Estimated by a model fitted to DFT

When mobile interstitial W in charge state +2 in zinc-blende ZnTe is calculated with estimated r2SCAN, the hopping barrier for long-range diffusion is 1.21 eV.

We ran ML-predicted HSE06 on the 1NN complex of the Mo-on-In substitution with the Si-on-Ga substitution in CuAu-I ordered InGaAs2 in P-4m2 (an ordered alloy) (remark: shallow levels aren't counted) and found that its E(+2/+1) − E_VBM is 0.31 eV.

When Re substituting for Mo beside Be substituting for Mo in bulk 2H-MoS2 is calculated with ML-predicted HSE06, the binding energy (attraction positive) for Be_Mo(-2) + Re_Mo(+1) → Be_Mo–Re_Mo(-1) is 0.88 eV.

We ran ML-predicted HSE06 on beryllium in place of one zirconium atom paired with a carbon atom occupying an oxygen site in Hf0.5Zr0.5O2 in hafnia's polar orthorhombic form, with Hf and Zr in alternate (001) planes (remark: shallow levels aren't counted) and found that its 0/-4 thermodynamic level (from VBM) is 3.86 eV.

When an extra O atom between lattice sites and Lu occupying one Hf site side by side in monoclinic HfO2 in P21/c is calculated with ML-HSE06, the energy lowering upon pairing, Lu_Hf(-1) + O_i(0) → Lu_Hf–O_i(-1) is 0.3 eV.

When a complex of Ag on the W site and Ti substituting for W in 2H-WSe2 in P63/mmc is calculated with ML-predicted HSE06, the binding energy (positive if they attract) (Fermi level at the conduction band's bottom) is -1.13 eV.

When B on In's site next to Ge on In's site in bixbyite In2O3 in Ia-3 is calculated with surrogate HSE06 (remark: shallow levels aren't counted), the position of the +2/+1 level above the VBM is 0.58 eV.

When N on the C sublattice in the first coordination shell of an interstitial Co atom in 4H-SiC is calculated with surrogate HSE06, the binding energy when E_F lies at mid-gap is -0.52 eV.

We ran ML-estimated HSE06 on a nearest-neighbor pair of Sc substituting for Ga and substitutional P on the Zn sublattice in crystalline InGaZnO4, with Ga and Zn ordered in rows and found that its energy lowering upon pairing, P_Zn(+3) + Sc_Ga(0) → P_Zn–Sc_Ga(+3) is 0.14 eV.

When Fe on the Al site beside Ba on the Al site in alpha-Al2O3 in R-3c is calculated with estimated HSE06 (remark: shallow levels aren't counted), the ε(+1/0) above the valence band maximum is 1.14 eV.

When potassium migration by the interstitial mechanism in ZrO2 in P42/nmc (tetragonal, charge +1) is calculated with ML-r2SCAN, the diffusion barrier is 1.7 eV.

When vacancy-mediated selenium diffusion in SrTiO3 in I4/mcm (tetragonal, on O's site, paired with a vacancy of O, charge +2) is calculated with surrogate HSE06, the hopping barrier for long-range diffusion is 1.17 eV.